# Learned estimates of DFT results (not calculations)

ML-r2SCAN run on Sn7GeP4Au24 (P4/mmm) finished: Im ε_inter at ħω = 1.5 eV = 28.6